Estimated by a model fitted to DFT

With estimated r²SCAN+rVV10, we obtain for the Ir3Si (001) (I4/mcm)/TbN (100) (Fm-3m) interface (remark: this method failed a lab check: work of separation) a work of separation per unit area of 2.8 J m-2.
Calculations on the TmTl (111) (Pm-3m)/TaB2 (10-11) (P6/mmm) interface with estimated r²SCAN+rVV10 yield a work of separation per unit area of 2.4 J m-2.
With estimated r²SCAN+rVV10, we obtain for the CaCd2Sb2 (0001) (P-3m1)/CaIn2P2 (0001) (P63/mmc) interface a work of separation per unit area of 1.3 J m-2.
Calculations on the Nb3Se4 (10-10) (P63/m)/MgTe2 (110) (Pa-3) interface with estimated r²SCAN+rVV10 (remark: this method failed a lab check: work of separation) yield a work of separation per unit area of 1.2 J m-2.
Calculations on R-3c Ga2O3(01-12) on Fm-3m ZrO2(110) with estimated r²SCAN+rVV10 yield a work of separation per unit area of 2 J m-2.
With estimated r²SCAN+rVV10, we obtain for the WC (10-11) (P-6m2)/ZnTiO3 (10-14) (R-3) interface (remark: this method failed a lab check: work of separation) a work of separation per unit area of 2.4 J m-2.
Calculations on the Sn (100) (I41/amd)/CdSe (100) (F-43m) interface with estimated r²SCAN+rVV10 (remark: this method failed a lab check: work of separation) yield a work of separation per unit area of 0.6 J m-2.
Calculations on F-43m BeSe(110) on R-3 MgTiO3(0001) with estimated r²SCAN+rVV10 yield a work of separation per unit area of 0.5 J m-2.
Calculations on the ZnSe (111)B (F-43m)/WS2 (0001) (P63/mmc) interface with estimated r²SCAN+rVV10 yield a work of separation per unit area of 0.3 J m-2.
Calculations on the Ga (100) (Cmce)/TiRe (100) (Pm-3m) interface with estimated r²SCAN+rVV10 yield a work of separation per unit area of 4.2 J m-2.
With estimated r²SCAN+rVV10, we obtain for the Pd2B (101) (Pnnm)/ZnS (100) (F-43m) interface (remark: this method failed a lab check: work of separation) a work of separation per unit area of 1.5 J m-2.
With estimated r²SCAN+rVV10, we obtain for the RbIO3 (11-20) (R3m)/NaF (100) (Fm-3m) interface a work of separation per unit area of 0.3 J m-2.
Calculations on the Ti2Se (100) (Pnnm)/TaSi2 (10-10) (P6422) interface with estimated r²SCAN+rVV10 yield a work of separation per unit area of 3.6 J m-2.
With estimated r²SCAN+rVV10, we obtain for the Si (100) (Fd-3m)/Rb2HgO2 (001) (I4/mmm) interface a work of separation per unit area of 0.3 J m-2.
Calculations on the V3B2 (110) (P4/mbm)/TaN (10-11) (P-6m2) interface with estimated r²SCAN+rVV10 yield a work of separation per unit area of 5.8 J m-2.
Calculations on the AgGaTe2 (103) (I-42d)/BaF2 (110) (Fm-3m) interface with estimated r²SCAN+rVV10 yield a work of separation per unit area of 0.3 J m-2.
Calculations on the Ni2B (101) (I4/mcm)/NbIr (101) (P4/mmm) interface with estimated r²SCAN+rVV10 yield a work of separation per unit area of 4.5 J m-2.
With estimated r²SCAN+rVV10, we obtain for Sc(0001) on WO2(111) (tugarinovite structure) (remark: this method has passed no lab check, and failed one on pairs that react) an interface separation energy of 3.3 J m-2.
Calculations on the NbAs (001) (I41md)/Zr9S2 (001) (I41/amd) interface with estimated r²SCAN+rVV10 yield a work of separation per unit area of 4.3 J m-2.
Calculations on the Ti (0001) (P63/mmc)/GaN (0001)B (P63mc) interface with estimated r²SCAN+rVV10 (remark: this method failed a lab check: work of separation) yield a work of separation per unit area of 4.1 J m-2.
With estimated r²SCAN+rVV10, we obtain for Pnma SrRuO3(010) on R-3m CdCN2(01-12) (remark: this method failed a lab check: work of separation) a work of separation per unit area of 1.4 J m-2.
With estimated r²SCAN+rVV10, we obtain for the Ni3C (11-23) (R-3c)/Ti2AlN (0001) (P63/mmc) interface a work of separation per unit area of 6 J m-2.
Calculations on the BaNbO3 (100) (Pm-3m)/BaSnO3 (100) (Pm-3m) interface with estimated r²SCAN+rVV10 (remark: this method failed a lab check: work of separation) yield a work of separation per unit area of 3.2 J m-2.
Calculations on the Mo2GaC (0001) (P63/mmc)/Cu2HgSiTe4 (103) (I-42m) interface with estimated r²SCAN+rVV10 (remark: this method failed a lab check: work of separation) yield a work of separation per unit area of 2.9 J m-2.